Machine-learning estimates, not calculations

- L12 ThRh₃(111)/cubic GaAs(110): ML-r²SCAN+rVV10 (remark: this method failed a lab check: work of separation) ideal work of separation 2.43 J/m²